README: all listed values are machine-learned estimates of what the stated method would give and should not be cited as calculations or measurements. Some random noise has been added.

Next is a complex of aluminum at a substitutional site and lanthanum at a substitutional site in diamond-cubic Ge (Fd3̄m, no. 227), where surrogate HSE06 puts the binding energy (neutral pair from neutral constituents, energy released on pairing) at 0.6 eV.
Evaluating the trapping energy (energy released when the neutral cluster binds one more neutral interstitial) for a single Zr interstitial bound to a complex of one vacancy and three Te on adjoining lattice sites in diamond-cubic Ge (Fd-3m) with surrogate HSE06 gives about 1.5 eV.
Property: interstitial detachment energy (cost of moving the added interstitial far from the cluster, all species neutral); system: the Zn2V complex in Si after capturing the Ni interstitial; surrogate HSE06 value: 2.1 eV.
The surrogate HSE06 result for the complex binding energy for neutral defects (isolated defects minus complex) of a complex of Sc at an interstitial site and a Zn-on-Ge substitution (Sc_i–Zn_Ge) in zincblende Si0.5Ge0.5 (F-43m, No. 216, an ordered alloy) is about 2.6 eV.
For an interstitial Ti atom held at a vacancy decorated with three Mg on adjacent substitutional sites in diamond-cubic Ge (Fd-3m), surrogate HSE06 gives the interstitial trapping energy (energy before capture minus energy after, neutral charge states throughout) as 3.2 eV.
Within the surrogate HSE06 approximation, the Eb for neutral pair from neutral constituents (energy released on pairing) for Sn on Ge's site next to Y on Ge's site in zinc-blende SiGe (F-43m, an ordered alloy) takes the value 0.27 eV.
Within the surrogate HSE06 approximation, the complex binding energy for neutral pair from neutral constituents (> 0 is attractive) for a carbon interstitial defect paired with substitutional gallium on the germanium site (C_i–Ga_Ge) in zinc-blende Si0.5Ge0.5 (an ordered alloy) takes the value 1.42 eV.
Entry for the defect in diamond-cubic germanium made by adding interstitial O to a single Be3V defect: surrogate HSE06 trapping energy (energy released when the neutral cluster binds one more neutral interstitial) = 3.2 eV.
For the Cu<sub>Ge</sub>-Ga<sub>Ge</sub> associate in zincblende Si<sub>0.5</sub>Ge<sub>0.5</sub> (F-43m, compositionally ordered alloy), surrogate HSE06 gives the binding energy (positive if they attract) (between neutral defects) as 0.69 eV.
In the case of the copper–scandium complex (Cu_i–Sc_Si) in diamond cubic silicon, the association energy (neutral defects, isolated defects minus complex) from surrogate HSE06 is 2.6 eV.
In surrogate HSE06, the interstitial trapping energy associated with an interstitial C atom trapped by the vacancy-centred In3V cluster in diamond-cubic germanium (remark: all defects neutral) is about 3.8 eV.
The binding energy (positive if they attract) (between neutral defects) that surrogate HSE06 assigns to a vacancy of Ge next to interstitial Ru in diamond-cubic Ge (Fd-3m) is about 3.3 eV.
